Machine-learning estimates, not calculations

formula  functional  remark  result
rhombohedral NaScO$_{2}$(10$\bar{1}$4) covered by cubic InSb(100)  ML-r²SCAN+rVV10  -  separation work 0.63 J m⁻²
Li(110) on GeO2(110) (rutile structure)  ML-r²SCAN+rVV10  this method failed a lab check: a work of adhesion's change between two substrates  ideal work of separation (W$_{sep}$) 2.36 J m⁻²